Crystal & Space group & Theory & ω$_{p}$,min [eV] \\
\hline
Zn5Ti4Sb & P4/mmm & ML-r2SCAN & 1.65 \\
ordered CaSi$_{0.5}$Ge$_{1.5}$Rh$_{2}$ & P$\bar{4}$m2 & ML-r2SCAN & 2.54 \\
LaIr$_{2}$Ga$_{2}$ & P4/nmm & ML-r2SCAN & 2.88 \\
Ni$_{4}$PtC$_{3}$ & R$\bar{3}$m & ML-r2SCAN & 3.36 \\
CrNi$_{2}$Rh$_{3}$ & Cmmm & ML-r2SCAN & 4.58 \\
Y$_{4}$LaTe$_{5}$ & I4/m & ML-r2SCAN+rVV10 & 4.80 \\
Co$_{5}$W & Cmmm & ML-r2SCAN & 3.81 \\
Mg$_{3}$Ge$_{11}$ & Immm & ML-r2SCAN & 3.47 \\
LaPd2 & R-3m & ML-r2SCAN & 2.88 \\
Ca4Ga2Co & R-3m & ML-r2SCAN & 1.89 \\
Ni$_{4}$AlAs$_{3}$ & P$\bar{6}$m2 & ML-r2SCAN & 4.55 \\
ZrRe$_{2}$Ga$_{5}$ & Immm & ML-r2SCAN & 2.98 \\
Au$_{6}$Sn$_{2}$Si & C2 & ML-r2SCAN & 3.77 \\
CoRh$_{2}$Al$_{8}$ & C2/m & ML-r2SCAN & 3.24 \\
Ti$_{4}$VPt$_{5}$ & P4/mmm & ML-r2SCAN & 3.58 \\
ThFe$_{2}$Co$_{3}$ & P6/mmm & ML-r2SCAN & 3.41 \\
V5Fe6Ni & Immm & ML-r2SCAN & 3.00 \\
ZrIr$_{6}$Al$_{5}$ & Cmmm & ML-r2SCAN & 2.84 \\
In6Zn2N & P21/c & ML-r2SCAN & 3.77 \\
Ni8Al2Se & C2/m & ML-r2SCAN & 2.75 \\
Mg$_{5}$Cu$_{3}$Ag$_{2}$P$_{10}$ & Imm2 & ML-r2SCAN & 1.31 \\
Nb$_{2}$VFeRh & P4$_{2}$/mnm & ML-r2SCAN & 3.10 \\
Ti$_{5}$VMo$_{6}$ & Immm & ML-r2SCAN & 5.32 \\
Co$_{9}$Cu$_{6}$NiAs$_{2}$ & P2$_{1}$/m & ML-r2SCAN & 3.21 \\
BaMg$_{4}$In$_{2}$ & P4$_{2}$/mnm & ML-r2SCAN & 3.09 \\
CrCo$_{2}$AuC & P4/mmm & ML-r2SCAN & 2.79 \\
Ba4NiBi4PdPt2 & C2 & ML-r2SCAN+rVV10 & 1.27 \\
Ce$_{2}$Ni$_{7}$As$_{4}$ & Pmn2$_{1}$ & ML-r2SCAN & 0.99 \\
Ta$_{6}$Mn$_{2}$AlGe$_{8}$ & C2/c & ML-r2SCAN & 1.75 \\
HfRh$_{6}$Zn$_{5}$ & Cmmm & ML-r2SCAN & 4.39 \\
Sr5Zn3 & I4/mcm & ML-r2SCAN & 2.00 \\
Pd$_{3}$AsTe & Pmc2$_{1}$ & ML-r2SCAN & 2.57 \\